{"formula": "a-Al33Mg5.2P2O59.8", "xc": "ML-r²SCAN with HSE06's shift", "remark": "a learned potential made the glass; this method failed a lab check", "predicted Tauc gap [eV]": 5.5}
{"formula": "a-La10.1Nb9Ti7.4Zr7O66.5", "xc": "ML-r²SCAN with HSE06's shift", "remark": "a learned potential made the glass; this method failed a lab check", "predicted Tauc gap [eV]": 4.4}
{"formula": "a-Hf24.3Ti7.1La2.4O66.3", "xc": "ML-r²SCAN with HSE06's shift", "remark": "a learned potential made the glass; this method failed a lab check", "predicted Tauc gap [eV]": 4.4}
{"formula": "amorphous tin-germanium-tellurium-selenium (9 at.% Sn, 13 at.% Ge, 7 at.% Te and 71 at.% Se)", "xc": "ML-r²SCAN with HSE06's shift", "remark": "a learned potential made the glass; this method failed a lab check", "predicted Tauc gap [eV]": 1.3}
{"formula": "a-Si37.2B1.6O30N31.2", "xc": "ML-r²SCAN with HSE06's shift", "remark": "a learned potential made the glass; this method failed a lab check", "predicted Tauc gap [eV]": 5.1}
{"formula": "amorphous Ti38Zr27Al21Ta14 oxide", "xc": "ML-r²SCAN with HSE06's shift", "remark": "a learned potential made the glass; this method failed a lab check", "predicted Tauc gap [eV]": 4.3}
{"formula": "a-Ba13.2Zr12.5Ta8.8Al2.2O63.4", "xc": "ML-r²SCAN with HSE06's shift", "remark": "a learned potential made the glass; this method failed a lab check", "predicted Tauc gap [eV]": 5.2}
{"formula": "a-Si20.8Bi8.3Hf5.6O65.3", "xc": "ML-r²SCAN with HSE06's shift", "remark": "a learned potential made the glass; this method failed a lab check", "predicted Tauc gap [eV]": 4.7}